Machine-learning estimates, not calculations

{"compound": "Ba3SnO(100) (Pm-3m)/Ni(100) (Fm-3m) junction", "method": "ML-predicted r2SCAN+rVV10", "work of separation [J/m²]": 2.32}